Predictions of a model fitted to DFT for possibly hypothetical materials (not simulated directly).

| Crystal | Symmetry | System | Theory | Remark | Result |
|---|---|---|---|---|---|
| amorphous SiO2/HfO2 with an oxide layer of 75% Ba and 25% La | - | - | ML-DFT-r2SCAN | a learned potential made the glass; this method failed a lab check; the HfO2 is largely crystalline | ΔVt -1.21 V |
| Ag3HS2 | R-3m | (10-14) surface, from the bulk band edges | ML-DFT-HSE06 | - | E_vac − E_VBM 6.1 eV |